Surrogate-model predictions

Im-3m Mo(100) on Pm-3m LaSn3(110) by ML-estimated r2SCAN+rVV10 => ideal work of separation (W_sep) 3.21 J m-2
P63/mmc Mg(0001)/P4/nmm BaHfN2(001) stack by ML-estimated r2SCAN+rVV10 (remark: this method failed a lab check: work of separation) => ideal work of separation (W_sep) 0.53 J m-2